crystal  space group  case  functional  remark  (+/0) donor level above the valence band [eV]
TiBi₂O₅  Pnma  point defect S_O  ML-r²SCAN with HSE06 band edges  further charges may be stable  1.0
NbLuO₄  C2/c  point defect Ce_Lu  ML-HSE06  further charges may be stable  2.9
Ag₂RbAsS₄  I222  point defect S_Rb  ML-HSE06  further charges may be stable  0.2
C10H12Sb2O16  P21/c  H vacancy  ML-HSE06  further charges may be stable  1.6
TiO₂  C2/m  point defect Hᵢ  ML-r²SCAN with HSE06 band edges  further charges may be stable  3.9
InCs₂AsTe  Pbcm  point defect Sr_Cs  ML-r²SCAN+rVV10 with HSE06 band edges  further charges may be stable  1.6
Mn₃BaS₄  I-42d  point defect Sᵢ  ML-r²SCAN with HSE06 band edges  further charges may be stable  0.4
MgP₂  P4₃2₁2  point defect O_P  ML-r²SCAN with HSE06 band edges  further charges may be stable  1.0